ML-r2SCAN+rVV10 with HSE06 band edges gives Li2SiO3(100) covered by Pt(001) an electron barrier of 3.98 eV.
ML-r2SCAN+rVV10 with HSE06 band edges gives LiNbO3(11−20) covered by NiAl(110) an electron barrier of 0.75 eV.
ML-r2SCAN+rVV10 with HSE06 band edges predicts that ZnTiO3(10−14) covered by Bi(0001) has an electron barrier of 1.12 eV.
ML-r2SCAN+rVV10 with HSE06 band edges predicts that Ru(0001) on CaO(110) (rock salt structure) has an electron barrier of 2.23 eV.
ML-r2SCAN+rVV10 with HSE06 band edges gives KCl(110) covered by La(111) an electron barrier of 1.32 eV.
ML-r2SCAN+rVV10 with HSE06 band edges gives BaO-terminated BaTiO3(001) covered by Zn(0001) an electron barrier of 1.05 eV.
ML-r2SCAN+rVV10 with HSE06 band edges gives KCl(001) covered by Rh(111) an electron barrier of 2.91 eV.
ML-r2SCAN+rVV10 with HSE06 band edges gives TiAl(101) on BaO-ended BaSnO3(001) (cubic perovskite structure) an electron barrier of -0.71 eV.
ML-r2SCAN+rVV10 with HSE06 band edges gives rutile-structured SiO2(100) covered by CuZn(110) an electron barrier of 2.44 eV.
ML-r2SCAN+rVV10 with HSE06 band edges gives BaSO4(001) covered by Cu3Au(111) an electron barrier of 4.31 eV.
ML-r2SCAN+rVV10 with HSE06 band edges gives ZnTiO3(0001) covered by Mo(110) an electron barrier of 1.08 eV.
ML-r2SCAN+rVV10 with HSE06 band edges predicts that Li2CO3(001) covered by Ag(001) has an electron barrier of 3.55 eV.
ML-r2SCAN+rVV10 with HSE06 band edges predicts that RuAl(110) on LiGaO2(010) (β-NaFeO2 structure) has an electron barrier of 1.39 eV.
ML-r2SCAN+rVV10 with HSE06 band edges predicts that Na(110) on LaGaO3(010) (orthorhombic perovskite structure) has an electron barrier of 2.03 eV.
ML-r2SCAN+rVV10 with HSE06 band edges predicts that diamond-structured C(111) covered by V(110) has an electron barrier of 3.98 eV.
ML-r2SCAN+rVV10 with HSE06 band edges predicts that corundum-structured Al2O3(0001) covered by Pd(001) has an electron barrier of 5.66 eV.
ML-r2SCAN+rVV10 with HSE06 band edges gives BaWO4(101) covered by K(110) an electron barrier of 0.92 eV.
ML-r2SCAN+rVV10 with HSE06 band edges gives Ir(001) on Sr-ended SrSnO3(010) (orthorhombic perovskite structure) an electron barrier of 0.65 eV.
ML-r2SCAN+rVV10 with HSE06 band edges predicts that V(110) on SiO2(100) (rutile structure) has an electron barrier of 3.04 eV.
ML-r2SCAN+rVV10 with HSE06 band edges gives HfGeO4(001) covered by Cu(001) an electron barrier of 1.74 eV.
ML-r2SCAN+rVV10 with HSE06 band edges predicts that Os(0001) on MgTiO3(10−14) (ilmenite structure) has an electron barrier of 1.38 eV.
ML-r2SCAN+rVV10 with HSE06 band edges predicts that LaInO3(010) covered by Sn(100) has an electron barrier of 1.60 eV.
ML-r2SCAN+rVV10 with HSE06 band edges predicts that SrF2(110) covered by Nb(110) has an electron barrier of 2.54 eV.
ML-r2SCAN+rVV10 with HSE06 band edges predicts that rutile-structured GeO2(101) covered by W(110) has an electron barrier of 0.50 eV.
ML-r2SCAN+rVV10 with HSE06 band edges gives NaTaO3(001) covered by Be(0001) an electron barrier of 0.10 eV.
ML-r2SCAN+rVV10 with HSE06 band edges predicts that Bi2O3(010) covered by Cu3Au(111) has an electron barrier of 1.33 eV.
ML-r2SCAN+rVV10 with HSE06 band edges predicts that LaInO3(010) covered by Cu(111) has an electron barrier of 2.10 eV.
ML-r2SCAN+rVV10 with HSE06 band edges gives CoAl(110) on Na2O(111) (antifluorite structure) an electron barrier of 2.61 eV.
ML-r2SCAN+rVV10 with HSE06 band edges gives LiTaO3(10−10) covered by Bi(0001) an electron barrier of 1.58 eV.
ML-r2SCAN+rVV10 with HSE06 band edges predicts that Li2O(111) covered by K(110) has an electron barrier of 3.52 eV.
ML-r2SCAN+rVV10 with HSE06 band edges gives In(101) on GeO2(0001) (quartz structure) an electron barrier of 0.19 eV.
ML-r2SCAN+rVV10 with HSE06 band edges predicts that corundum-structured In2O3(01−12) covered by Nb(110) has an electron barrier of -0.65 eV.